Estimates, from a fitted model

For each compound: ML-estimated bandgap [eV]; ML-estimated bulk modulus [GPa]; ML-estimated formation enthalpy [eV/atom]; ML-estimated coefficient of thermal conductivity [W/(m K)]
H6K2Te | 3.56 10.7 -0.28 2.0
Cu2Se4SnSr (space group I-42m) | 1.55 43.4 -0.82 0.9
Nd2GeO5 (space group Pbam) | 5.01 109 -3.20 2.8
SbPBrCl4O | 3.36 10.4 -1.00 0.64
CuGa0.55Cr0.45O2 | 2.93 168 -1.67 4.2
Mn0.07TePb0.93 | 0.39 40.3 -0.36 1.6
Al0.85Ga0.15As0.66Sb0.34 | 1.69 68 -0.46 10
FeBiTeO6 | 2.29 142 -1.40 4.6
Cs2Au(ClO3)5 | 3.34 13.6 -0.41 1.1
Na8GeS6 | 3.03 29.8 -1.21 1.6
Li3AsSe4 | 1.84 27.1 -0.81 1.9
La0.01Lu1.99S3 | 3.19 75 -2.30 3.4
KTlCuN2 | 1.24 36.7 0.19 2.7
Sn4BrF9 | 4.15 23.6 -2.30 0.9
Sn0.9Ge0.1Br2 | 3.03 19.1 -0.83 0.55
Tb4GaScS9 | 2.27 77 -2.07 1.1